# Properties predicted by machine learning for real and hypothetical materials

ML-DFT (r2SCAN) run on ZrPb₄Ge₃O₁₂ (I4mm, #107) finished: electron polaron mass = 0.64 m_e